Estimates, from a fitted model

ML-estimated band gap [electronvolts]
Ga0.8Sb1.2Te0.06 = 0.65
Ce0.8Cu0.8Sn0.2Se2 = 1.12
Si0.15Ge0.85Ru = 0.21
Mg0.8Zn0.2O = 6.04
Mg3Sb1.9Bi0.1 = 0.67
Na2La2Sb2S9 = 2.05
Zn0.26Mg0.74Bi2O4 = 2.84
Ba3As2S7 = 2.43
Al0.12In0.88As = 0.66
ZnAlSbS = 1.52
EuHAu2F10 = 3.19
CoNiP3.85I0.15O12 = 3.96
RuP1.4Si0.6 = 0.84
EuV0.8As0.2O4 = 3.17
NaGaSeS = 3.08
PtOCl = 1.25